Estimated by a model fitted to DFT

## Fm-3m AcH2(111) on I4/mmm Ba2ZrS4(001)
surrogate r²SCAN+rVV10 results
remark: this method failed a lab check: work of separation
work of separation: 0.87 J/m2